formula, symmetry, theory, remark, result
(11-20)-oriented ZnZrAsP surface, R3m, an ML model of the study of adsorption in HSE06 (starting from r²SCAN's structures), -, energy of sulfur adsorption with the Heyd–Scuseria–Ernzerhof (HSE06) functional -1.11 eV
Y2PbO5, Pnma, ML-r²SCAN, -, high-frequency dielectric constant ε∞ (r2SCAN) 4.76
bilayer HfNI, -, ML-r²SCAN+rVV10, this method failed a lab check, separation energy per unit area 0.277 J/m²
CsAs3, I4/mcm, "ML-r²SCAN, quasi-harmonic to first order", -, r²SCAN orientation-averaged coefficient of linear thermal expansion at 300 K 31.7 ppm/K
Y8Ni7MgO20, P1, ML-r²SCAN, -, mh 6.2 m0
(001)-oriented ordered Hf0.5Zr0.5O2 surface, P2/c, ML-r²SCAN, -, surface energy σ 1.47 J/m²
AlAsP (31.25% P)–Al0.75Ga0.25As0.6875P0.3125 heterointerface on a (001) GaAs substrate, -, ML-HSE06 with spin–orbit coupling, this method failed a lab check, electron barrier from AlAs0.6875P0.3125 into Al0.75Ga0.25As0.6875P0.3125 0.13 eV
Aea2 Si2CN4 (100) deposited on Pnma SrH2 (100), -, ML-r²SCAN+rVV10, this method failed a lab check, work of separation per unit area 1.55 J/m²